According to ML-r²SCAN, Y$_{3}$Fe$_{2}$Sn$_{4}$ (space group #2) has a plasma frequency of 1.83 eV.
At the ML-r²SCAN level, the (10-14) surface of Ta5Ga3 (space group P63/mmc) shows a work function of 4.27 eV.
According to ML-HSE06 with spin–orbit coupling, Cd0.125Mg0.875O/Mg0.25Zn0.75O on GaN(10−10) (remark: this method failed a lab check) has a hole barrier from the first layer into the second of -0.49 eV.
At the ML-HSE level, perovskite yttrium chromite (001) (from the bulk band edges) shows an ionization potential of 5.91 eV.
At the ML-r2SCAN and PBEsol+U level, La2YCrS6 (space group P21/c) shows a static permittivity of 21.6.
According to ML-r2SCAN+U, Ba$_{4}$SrMn$_{2}$O$_{9}$ (10$\bar{1}$0) (space group #150) (from the bulk band edges) has an ionization potential of 3.25 eV.
At the ML-r²SCAN level, thallium metavanadate (space group #15) shows a shear modulus of 10.6 GPa.
According to ML-r2SCAN+rVV10, Ba$_{5}$ScI$_{5}$ (space group #12) has an estimated band gap of 0.00 eV.
According to ML-r²SCAN, a neutral Ba vacancy in BaGa2O4 (space group P21/c) (Ba-rich) has a defect formation energy of 10.64 eV.
At the ML-r²SCAN level, BaNi$_{2}$ZnCu (space group #119) shows an energy of formation of 0.00 eV per atom.
At the ML-r²SCAN level, rubidium selenide (space group #225) shows a static permittivity of 5.63.
At the ML-HSE level, CsSn2I5 (space group I-4) shows an estimated band gap of 2.42 eV.
At the ML-r2SCAN with HSE06 band edges level, a film of Zr$_{2}$Si on InP(100) (remark: this method failed a lab check) shows an electron barrier of 0.35 eV.
At the ML-r2SCAN+rVV10 level, the Ta$_{2}$Si(112) (CuAl2 type)/Ca(001) interface (remark: this method failed a lab check) shows a work of separation of 2.03 J/m².
According to ML-HSEsol, Mg$_{8}$Zn$_{7}$GeTe$_{8}$Se$_{8}$ (space group #1) has an energy of formation of -0.90 eV per atom.
According to an ML model of the study of a defect (r2SCAN, against HSE06's band edges), P on O's site in Ba3Te2O9 (space group P63/mmc) (remark: further charges may be stable) has a defect's formation energy in mid-gap, under the growth that favours it of 7.34 eV.